formula; space group; system; method; work function [eV]
rhombohedral Ir2AgSn4; R-3m, #166; (01-12) surface; ML-r²SCAN; 4.39
orthorhombic Ti6MoZn5; Cmmm, #65; (111) surface; ML-r²SCAN; 3.84
Tb3Bi2S; C2/c; (131) surface; ML-r²SCAN+rVV10; 3.43
Li5Ge2; R-3m; (0001) surface; ML-r²SCAN+rVV10; 2.54
monoclinic AuIn8Sn2; C2/m, #12; (40-1) surface; ML-r²SCAN; 4.03
tetragonal SrCaSiPt2; P4bm, #100; (001) surface; ML-r²SCAN+rVV10; 2.32
tetragonal YRuGaSb3; P4/nmm, #129; (001) surface; ML-RPBE; 4.54
Ra3ZnN; Pm-3m; (221) surface; ML-r²SCAN; 2.29